Machine-learning estimates, not calculations

Q: What does ML-estimated HSE06 give for the magnesium-potassium pair (Mg(Si)–K(i)) in 4H-silicon carbide (#186)?
A: The binding energy (energy released on pairing) for (Mg(Si)–K(i))′ formed from Mg(Si)′′ + K(i)^• is 1.4 eV.

Task: estimate the ML-predicted HSE06 result for the manganese-chlorine pair (Mn(Ga)–Cl(i)) in zincblende gallium phosphide.
Answer: binding energy (energy released on pairing) for (Mn(Ga)–Cl(i))^× formed from Mn(Ga)′ + Cl(i)^• 1.01 eV

Task: estimate the ML-predicted HSE06 result for the bromine-carbon pair (Br(N)–C(N)) in wurtzite aluminum nitride (#186).
Answer: binding energy (energy released on pairing) for EF at the VBM -1.29 eV

Q: What does ML-predicted HSE06 give for Si on Hf's site next to interstitial vanadium (V, which isn't a vacancy) in monoclinic HfO2 (P21/c)?
A: The binding energy (energy released on pairing) for (Si(Hf)–vanadium(i))^•• formed from Si(Hf)^× + vanadium(i)^•• is 1.26 eV.